These calculated values have been blurred a little, so none is exact.

Question: For Ti-vacancy-assisted migration of Ti-site Ru in hcp Ti (P6_3/mmc), what is the highest solute-jump saddle-point energy Esp in approximate DFT-r2SCAN? Answer: about 1.1 eV.
Within approximate DFT-r2SCAN, the E_f^vac for Cu-vacancy-assisted migration of Cu-site In in fcc Cu (Fm-3m) comes to about 1.4 eV.
With the approximate r2SCAN+rVV10 with HSE06 band edges functional, the valence band step from PtTe2 to WTeS for the PtTe2/WTeS vdW heterojunction (remark: this method failed a lab check: barrier for holes) works out to about -1.52 eV.
According to approximate DFT-HSE06, the association energy (positive = bound) for neutral pair from neutral constituents for a Ge–vacancy defect pair (Ge_Si–v_Si) in low quartz (SiO2) (remark: Ge_Si–v_Si can rearrange into a lower defect) equals 0.7 eV.
